Values estimated by a neural network for materials that may not exist (not first-principles results)

WFeSn (F-43m) by ML-r2SCAN meta-GGA → shear elastic modulus 88 GPa
rhombohedral Be2Fe2GeSiO8 (R3, No. 146) by ML-r2SCAN+U → shear elastic modulus 51 GPa
tetragonal Sc3SbN (P4/mbm, No. 127) by ML-r2SCAN meta-GGA → shear elastic modulus 57 GPa
tetragonal Mn2RhSi (I-4m2, No. 119) by ML-r2SCAN meta-GGA → shear elastic modulus 68 GPa
rhombohedral Y3Mg2CrS8 (R-3m, No. 166) by ML-r2SCAN meta-GGA → shear elastic modulus 27.1 GPa
GaIrRuF9 (P-1) by ML-r2SCAN meta-GGA → shear elastic modulus 29.3 GPa
orthorhombic La8In3Sn (Pmmn, No. 59) by ML-r2SCAN meta-GGA → shear elastic modulus 19.3 GPa
triclinic W8SiB23 (P1, No. 1) by ML-r2SCAN meta-GGA → shear elastic modulus 231 GPa